Properties predicted by machine learning for materials that may not exist (not simulated directly)

## Sr₂CaHfSi₂Ni₂ (space group Cm)
ML-r2SCAN+rVV10 results
shear modulus: 23.9 GPa

## Sn₃AlZr₅ (space group P6₃/mcm)
ML-r²SCAN results
shear modulus: 74 GPa